Predictions of a model fitted to DFT for materials that may not exist:

Calculations on the PdHg(101)/Al2Ge2O7(100) interface with ML-r2SCAN+rVV10 with HSE06 band edges (remark: this method failed a lab check) yield an electron barrier height of 2.14 eV. With ML-r2SCAN+rVV10 with HSE06 band edges, we obtain for the TiAl3(101)/BaSnO3(100) interface (remark: this method failed a lab check) an electron barrier height of -0.69 eV. With ML-r2SCAN+rVV10 with HSE06 band edges, we obtain for the Ta(110)/MgO(100) interface (remark: this method failed a lab check) an electron barrier height of 2.59 eV. With ML-r2SCAN+rVV10 with HSE06 band edges, we obtain for the YbIn(100)/Bi2Te2S(0001) interface (remark: this method failed a lab check) an electron barrier height of -0.77 eV. Calculations on the Co2B(101)/SnO2(101) interface with ML-r2SCAN+rVV10 with HSE06 band edges (remark: this method failed a lab check) yield an electron barrier height of 0.02 eV. With ML-r2SCAN+rVV10 with HSE06 band edges, we obtain for the PdGe(101)/AlN(10-10) interface (remark: this method failed a lab check) an electron barrier height of 3.08 eV. Calculations on the NiGe(001)/trigonal GeO2(10-11) interface with ML-r2SCAN+rVV10 with HSE06 band edges (remark: this method failed a lab check) yield an electron barrier height of 1.34 eV. Calculations on the CoSi(100)/Y2SiO5(20-1) interface with ML-r2SCAN+rVV10 with HSE06 band edges (remark: this method failed a lab check) yield an electron barrier height of 2.43 eV. With ML-r2SCAN+rVV10 with HSE06 band edges, we obtain for the Bi2Ru2O7(111)/Y6WO12(10-11) interface (remark: this method failed a lab check) an electron barrier height of 1.34 eV. With ML-r2SCAN+rVV10 with HSE06 band edges, we obtain for Fm-3m Ir(110) on I23 Bi12GeO20(110) (remark: this method failed a lab check) an electron barrier height of 1.47 eV. Calculations on the V3B4(001)/KPrTe2(10-14) interface with ML-r2SCAN+rVV10 with HSE06 band edges (remark: this method failed a lab check; 4f levels left out) yield an electron barrier height of 0.20 eV. Calculations on P6/mmm TiB2(0001) on Pnma SrTa2O6(100) with ML-r2SCAN+rVV10 with HSE06 band edges (remark: this method failed a lab check) yield an electron barrier height of 0.42 eV. With ML-r2SCAN+rVV10 with HSE06 band edges, we obtain for the hexagonal YSi2(10-10)/SiS2(010) interface (remark: this method failed a lab check) an electron barrier height of 1.11 eV. Calculations on Pm-3n Nb3Pt(100) on Fm-3m MgO(100) with ML-r2SCAN+rVV10 with HSE06 band edges (remark: this method failed a lab check) yield an electron barrier height of 2.71 eV. With ML-r2SCAN+rVV10 with HSE06 band edges, we obtain for P4/mbm Nb3B2(100) on P-421m BaTe3(100) (remark: this method failed a lab check) an electron barrier height of 0.84 eV. With ML-r2SCAN+rVV10 with HSE06 band edges, we obtain for the Cu(111)/FeP2(010) interface (remark: this method failed a lab check) an electron barrier height of 0.37 eV. Calculations on the SrHg(110)/Ca2SiO4(010) interface with ML-r2SCAN+rVV10 with HSE06 band edges (remark: this method failed a lab check) yield an electron barrier height of 1.24 eV. Calculations on the NdS(100)/Dy2O3(110) interface with ML-r2SCAN+rVV10 with HSE06 band edges (remark: this method failed a lab check; 4f levels left out) yield an electron barrier height of 0.95 eV. Calculations on the NbP(103)/hexagonal CdS(11-20) interface with ML-r2SCAN+rVV10 with HSE06 band edges (remark: this method failed a lab check) yield an electron barrier height of 0.31 eV. With ML-r2SCAN+rVV10 with HSE06 band edges, we obtain for the Ta(100)/CaGeN2(110) interface (remark: this method failed a lab check) an electron barrier height of 1.55 eV. With ML-r2SCAN+rVV10 with HSE06 band edges, we obtain for the Mo5Si3(100)/NiO(100) interface (remark: this method failed a lab check) an electron barrier height of 2.37 eV. With ML-r2SCAN+rVV10 with HSE06 band edges, we obtain for P-3m1 Ti2O(10-10) on Pm-3m TlCl(100) (remark: this method failed a lab check) an electron barrier height of 0.12 eV. With ML-r2SCAN+rVV10 with HSE06 band edges, we obtain for the Pt3Te4(0001)/As2S3(010) interface (remark: this method failed a lab check) an electron barrier height of 1.19 eV. With ML-r2SCAN+rVV10 with HSE06 band edges, we obtain for the TiGe2(111)/As2Te3(001) interface (remark: this method failed a lab check) an electron barrier height of 0.25 eV. With ML-r2SCAN+rVV10 with HSE06 band edges, we obtain for the YNi2(110)/NaAlF4(010) interface (remark: this method failed a lab check) an electron barrier height of 1.33 eV. Calculations on the MoP(10-11)/Sr2Si(100) interface with ML-r2SCAN+rVV10 with HSE06 band edges (remark: this method failed a lab check) yield an electron barrier height of 0.20 eV. With ML-r2SCAN+rVV10 with HSE06 band edges, we obtain for the NiSb2(010)/Nd2Se3(0001) [R-3m] interface (remark: this method failed a lab check; 4f levels left out) an electron barrier height of 0.55 eV. Calculations on the Ta2AlC(0001)/GdTaO4(010) interface with ML-r2SCAN+rVV10 with HSE06 band edges (remark: this method failed a lab check; 4f levels left out) yield an electron barrier height of 1.15 eV. Calculations on Pm-3m PrB6(111) on P4/nmm LaSF(001) with ML-r2SCAN+rVV10 with HSE06 band edges (remark: this method failed a lab check; 4f levels left out) yield an electron barrier height of -0.19 eV. With ML-r2SCAN+rVV10 with HSE06 band edges, we obtain for the TiSi(001)/CaGeN2(100) interface (remark: this method failed a lab check) an electron barrier height of 1.95 eV. With ML-r2SCAN+rVV10 with HSE06 band edges, we obtain for the hexagonal YSi2(10-10)/4H SiC(0001)A interface (remark: this method failed a lab check) an electron barrier height of 1.44 eV. Calculations on I41/amd YSi2(103) on P42/nmc ZrO2(001), fit 3 with ML-r2SCAN+rVV10 with HSE06 band edges (remark: this method failed a lab check) yield an electron barrier height of 1.05 eV.